Surrogate-model predictions

Compound, Functional, Remark, Result
P63/mmc CuScO2(10-10) on P-3m1 Tm2O2S(0001), ML-predicted r²SCAN+rVV10, -, work of interfacial separation 1.2 J/m²
P4/nmm SrHCl(001) on Fm-3m LiI(100), ML-predicted r²SCAN+rVV10, -, work of interfacial separation 0.59 J/m²
Os(0001) on Ta2O5(100) (B-type pentoxide structure), ML-predicted r²SCAN+rVV10, this method failed a lab check: a work of adhesion's change between two substrates, work of separation (WoS) 1.3 J/m²
BiTi8O7(010)/MnAl(001), ML-predicted r²SCAN+rVV10, -, work of interfacial separation 2.42 J/m²
Pm-3m NdHg(100) on C2/c Cu6Sn5(001), ML-predicted r²SCAN+rVV10, -, work of interfacial separation 2.45 J/m²
Ag(100)/Ag2F(10-10), ML-predicted r²SCAN+rVV10, -, work of interfacial separation 1.74 J/m²
ScPd3(110)/Cr3C2(001), ML-predicted r²SCAN+rVV10, -, work of interfacial separation 3.61 J/m²
VB(010)/CuAl(001), ML-predicted r²SCAN+rVV10, -, work of interfacial separation 4.15 J/m²